Estimated by a model fitted to DFT

* Fm-3m ErSb(100)/Fm-3m TiC(100): estimated r2SCAN+rVV10 work of separation W_sep 1.6 J m⁻²
* P-43m Cu3VS4(110)/Fm-3m CdF2(110): estimated r2SCAN+rVV10 work of separation W_sep 0.8 J m⁻²
* I4/mmm TiH2(101)/C2/m Ni3Sn4(20-1): estimated r2SCAN+rVV10 work of separation W_sep 1.7 J m⁻²
* Im-3m Ta(110)/Cmce Ba5Sb4(201): estimated r2SCAN+rVV10 (remark: this method failed a lab check: work of separation) work of separation W_sep 1.9 J m⁻²